tetragonal TiScO (No. 129), V_{O}×, under oxygen-rich conditions / ML-r²SCAN / formation energy: 6.4 eV